Neural-network predictions for materials that may not exist (not simulated directly)

Calculations on amorphous Ge74Al26 oxide with ML-r2SCAN+rVV10 (remark: a learned potential made the glass) yield a ρ of 3.64 g/cm³.

Calculations on glassy Si0.42La0.3Bi0.15B0.13O1.71 with ML-DFT (r2SCAN) (remark: a learned potential made the glass) yield a static relative permittivity of 12.7.

Calculations on the (101) face of Cs2Te2Se (P2_1) with ML-r2SCAN+rVV10 yield a surface energy γ of 0.26 J/m2.

With ML-r2SCAN+rVV10, we obtain for Pb(001) on NaCl(001) (rock salt structure) (remark: this method failed a lab check) an interfacial work of separation of 0.22 J/m2.

With ML-r2SCAN with HSE06 band edges, we obtain for a film of MoNi3 on ZnS (001) (remark: this method failed a lab check) an n-type Schottky barrier of 1.36 eV.

With ML-DFT (r2SCAN), we obtain for ScAuZn4 (C2/m) a predicted electronic band gap of 0.00 eV.

With ML-r2SCAN with HSE06 band edges, we obtain for the point defect Mo_i in ZnGe2MoO8 (P2) (in the growth that favours it most) (remark: further charges may be stable) a formation energy for EF in the middle of the band gap of -1.06 eV.

With ML-r2SCAN with HSE06 band edges, we obtain for a film of ErSb on AlAs (110) (remark: this method failed a lab check; 4f levels left out) an n-type Schottky barrier of 0.92 eV.

Calculations on Pd5Ga2Ge (C2/c) with ML-DFT (r2SCAN) yield an incompressibility of 155 GPa.

Calculations on the (10-14) face of Ba6Gd2W3O18 (R-3) (from the bulk band edges) with ML-hybrid DFT (HSE06) yield a VBM depth below vacuum of 5.89 eV.

With ML-r2SCAN+U, we obtain for Ni2CrSnO6 (R3) a predicted electronic band gap of 0.12 eV.

With ML-DFT (r2SCAN), we obtain for the Cd–Ge antisite pair in Cd2Ge2As3P (C2) (charge: 0) a swap energy ΔE_swap for two nearby atoms of 1.27 eV.

With ML-DFT (r2SCAN), we obtain for La2ScGaO6 (P2_1/c) an ε∞ (r2SCAN) of 4.64.

Calculations on TiSn2As6O21 (C2/c) with ML-G0W0 with spin-orbit coupling yield a predicted electronic band gap of 5.64 eV.

Calculations on the InP–Hg0.0625Mg0.9375S0.8125Te0.1875 heterointerface, pseudomorphic on ZnSe0.5625Te0.4375(001) with ML-HSE06 + spin-orbit coupling (remark: this method failed a lab check) yield a VBO (InP − Hg0.0625Mg0.9375S0.8125Te0.1875) of 0.88 eV.

Calculations on SmB7O12 (P63) with ML-DFT (r2SCAN) yield a shear modulus of 86 GPa.

Calculations on ML WSSe (S side down) contacted by Sb (0001) with ML-r2SCAN+rVV10 with HSE06 band edges (remark: this method failed a lab check) yield an n-type Schottky barrier of 0.26 eV.

Calculations on glassy In0.41Hf0.28Zn0.17W0.14O1.765 with ML-r2SCAN with HSE06's shift (remark: a learned potential made the glass; this method failed a lab check) yield a predicted band gap energy by the Tauc method of 3.73 eV.

With ML-DFT (r2SCAN), we obtain for the (010) face of Ta6W3Re (P2_1/m) a WF of 4.80 eV.

With ML-r2SCAN+rVV10, we obtain for amorphous Ge63Ti20Te12Al5 oxide (remark: a learned potential made the glass) an energy of formation ΔEf of -2.02 eV/atom.

Calculations on the (11-20) face of Tm4Cu4Se7S (P3m1) (from the bulk band edges) with ML-DFT (r2SCAN) (remark: 4f levels left out) yield a VBM depth below vacuum of 4.73 eV.

With ML-DFT (r2SCAN), we obtain for the (310) surface of InAl4N5 (Cmc21) a VBM depth below vacuum of 5.52 eV.

Calculations on the point defect N_S in La3YS6 (Ia-3) with ML-hybrid DFT (HSE06) (remark: further charges may be stable) yield an acceptor ionization energy (0/−) of 1.02 eV.

With ML-r2SCAN+rVV10 with HSE06 band edges, we obtain for the Pt2B (0001)/RuP2 (101) contact (remark: this method failed a lab check) an n-type Schottky barrier of 0.54 eV.